* GdSi–H-terminated diamond(110) interface: ML-r2SCAN with HSE06 band edges (remark: this method failed a lab check; 4f levels left out) electron barrier height 4.02 eV
* MgLa–AlGaN2(0001) interface: ML-r2SCAN with HSE06 band edges (remark: this method failed a lab check) electron barrier height 0.84 eV
* ZrPt3 on CdS(0001): ML-r2SCAN with HSE06 band edges (remark: this method failed a lab check) electron barrier height 0.02 eV
* TaB2–diamond(100) interface: ML-r2SCAN with HSE06 band edges (remark: this method failed a lab check) electron barrier height 4.32 eV
* Sc2Sb–4H-SiC(0001) interface: ML-r2SCAN with HSE06 band edges (remark: this method failed a lab check) electron barrier height 1.10 eV
* LaSi–c-BN(001) interface: ML-r2SCAN with HSE06 band edges (remark: this method failed a lab check) electron barrier height 3.35 eV
* AuGa2–InP(100) interface: ML-r2SCAN with HSE06 band edges (remark: this method failed a lab check) electron barrier height 0.46 eV
* Nb3In–AlGaAs2(001) interface: ML-r2SCAN with HSE06 band edges (remark: this method failed a lab check) electron barrier height 0.84 eV